Machine-learning estimates (not first-principles results):

| Compound | Symmetry | Case | Functional | Solution energy relative to the elemental solute [eV] |
|---|---|---|---|---|
| aluminum | P6$_3$/mmc | dilute limit of Ga doping | ML-r2SCAN | 0.36 |
| cobalt | Im$\bar{3}$m | dilute limit of Pt doping | ML-r2SCAN | -0.01 |
| Pd | Fm-3m | dilute Nb solute | ML-r2SCAN | -2.61 |
| elemental silver | Fm$\bar{3}$m | dilute limit of Si doping | ML-r2SCAN | 0.88 |
| face-centered cubic metallic rhodium | - | dilute limit of Ge doping | ML-r2SCAN | -0.80 |
| yttrium | P6$_3$/mmc | dilute limit of Al doping | ML-r2SCAN | -0.71 |
| rhenium | P6$_3$/mmc | dilute limit of Pd doping | ML-r2SCAN | 0.30 |
| calcium | P6$_3$/mmc | dilute limit of Zr doping | ML-r2SCAN | 1.05 |